Crystal & Symmetry & System & Method & Remark & Result \\
\hline
C$_{14}$H$_{14}$F$_{6}$N$_{2}$O$_{6}$S$_{2}$ & P$\bar{1}$, no. 2 & - & ML-hybrid DFT (HSE06) & - & estimated energy band gap 4.44 eV \\
P21/c MoO2(10-1) on Fd-3m MgAl2O4(111), fit 2 & - & - & ML-r²SCAN+rVV10 with HSE06 band edges & this method failed a lab check & n-SBH 4.82 eV \\
Co$_{2}$B(101) [I4/mcm] with a PtCoO$_{2}$(0001) [R$\bar{3}$m] overlayer & - & - & ML-r²SCAN+rVV10 & this method failed a lab check & work of separation (WoS) 5.88 J/m² \\
CaCo$_{2}$GeSn & I4mm, no. 107 & - & ML-DFT (r2SCAN) & - & shear elastic modulus 50 GPa \\
GaN(10$\bar{1}$0) [P6$_{3}$mc]/CaZn$_{2}$N$_{2}$(0001) [P$\bar{3}$m1] heterojunction & - & - & ML-r²SCAN+rVV10 with HSE06 band edges & - & valence band offset of the film with respect to the substrate -1.01 eV \\
Ti$_{2}$CCl$_{2}$/single-layer ZrS$_{3}$ contact & - & - & ML-r²SCAN+rVV10 with HSE06 band edges & this method failed a lab check & n-SBH 0.23 eV \\
Tb$_{2}$IrAl$_{4}$Si$_{2}$ & I4/mmm, no. 139 & (114) face & ML-DFT (r2SCAN) & - & work function Φ 4.06 eV \\
La7MgIn7Cu19Ni7 & R-3m & - & ML-DFT (r2SCAN) & - & shear elastic modulus 33.6 GPa \\
amorphous Ge72Sn28 oxide & - & - & ML-DFT (r2SCAN) & a learned potential made the glass & zero-frequency dielectric constant 8.2 \\
K$_{4}$Se$_{5}$U & I4/m, #87 & - & ML-r²SCAN+rVV10 & - & valence-band hole effective mass 3.6 m₀ \\
Mg$_{4}$GeS$_{6}$ & Cc, no. 9 & - & ML-r²SCAN+rVV10 & - & ΔE$_{f}$ -1.26 eV/atom \\
EuHo$_{4}$Mn$_{2}$Sb$_{5}$ & P$\bar{1}$, no. 2 & (100) face & ML-DFT (r2SCAN) & - & work function Φ 3.90 eV \\
Ga2VN & R-3m & (10-14) surface & an ML model of the study of adsorption in HSE06+D4 (starting from r²SCAN's structures) & - & adsorption energy of oxygen from HSE06 with the D4 dispersion correction -0.84 eV \\
Os(0001)/IrO$_{2}$(101) stack & - & - & ML-r²SCAN+rVV10 & this method failed a lab check & interfacial cleavage energy 3.30 J/m² \\
Sc2MgRuC & P4/mmm & - & ML-DFT (r2SCAN) & - & ω$_{p}$ 3.18 eV \\
RbIr$_{2}$Sb$_{2}$ & I4/mmm, no. 139 & - & ML-r²SCAN+rVV10 & - & ΔE$_{f}$ -0.28 eV/atom \\